## AgSn2F6 (silver tin fluoride) (P-1, triclinic)
ML-HSE06 results
electronic permittivity: 3.4

## K2NaGaO3 (potassium sodium gallium oxide) (Cmme, orthorhombic)
ML-r²SCAN results
electronic permittivity: 2.9